Machine-learning estimates, not calculations

1. zinc-blende InP, C_P-Ni_i pair: ML-HSE06 pair binding energy (C_P(-1) + Ni_i(0) → C_P–Ni_i(-1)) 0.33 eV
2. CaF2, Ge_Ca bound to a nearest-neighbour Ca vacancy in the 0 charge state, fluorite-type: ML-predicted r2SCAN activation energy for migration 2.02 eV
3. cubic ZnTe, nearest-neighbour pair of B substituting for Zn and the Te_i defect: ML-HSE06 (remark: shallow levels aren't counted) +1/-1 level, VBM-referenced 1.89 eV
4. alpha-quartz GeO2, Ga on O's site next to interstitial K: estimated HSE06 binding energy (positive if they attract) (Fermi level at the conduction band's bottom) 0.7 eV
5. wurtzite GaN (P63mc), S substituting for N as a nearest neighbour of Cl on the N sublattice: estimated HSE06 binding energy, neutral complex from neutral partners 0 eV
6. low quartz (SiO2), extra, interstitial copper atom paired with a silicon interstitial: ML-predicted HSE06 (remark: shallow levels aren't counted) -1/-2 level, VBM-referenced 7.6 eV
7. monoclinic ZrO2, La_Zr-Sb_Zr complex: estimated HSE06 binding energy in the neutral charge state 3.54 eV
8. InGaZnO4 (P2/m), Fe at a Ga site next to Sn at a Ga site, an ordered alloy: ML-predicted HSE06 stabilization energy of the pair in Fe_Ga(0) + Sn_Ga(+1) → Fe_Ga–Sn_Ga(+1) 0.04 eV
9. hafnon, HfSiO4, substitutional As on the O sublattice next to Zn in place of one Si atom: ML-estimated HSE06 (remark: shallow levels aren't counted) transition level above valence band (+5/+3) 0.9 eV
10. In2O3 (Ia-3), Ga_int [+3], bixbyite: ML-r2SCAN migration barrier 1.06 eV
11. Hf0.5Zr0.5O2 in hafnia's polar orthorhombic form, with Hf and Zr in alternate (001) planes, La on Hf's site next to interstitial Co: ML-estimated HSE06 fixed-charge binding energy for La_Hf(-1) + Co_i(+3) → La_Hf–Co_i(+2) 0.74 eV
12. diamond-cubic Ge (Fd-3m), complex of Bi substituting for Ge and a single Na interstitial at nearest-neighbour separation: ML-HSE06 binding energy (positive if they attract) (Fermi level at mid-gap) -0.26 eV